Estimated by a model fitted to DFT

surrogate HSE06 predicts that P at a site normally held by Si as a nearest neighbour of interstitial Cu in 4H-SiC (remark: shallow levels aren't counted) has a thermodynamic +1/0 level above the valence band of 2.06 eV.
ML-predicted HSE06 predicts that Zr on Si's site next to interstitial Si in α-quartz SiO2 (remark: shallow levels aren't counted) has a ε(-1/-2) referenced to the valence band edge of 7.78 eV.